Surrogate-model predictions

crystal	theory	work of separation (WoS) [J m⁻²]
Cd(0001) with a CaTi2O4(010) overlayer	ML-estimated r2SCAN+rVV10	1.29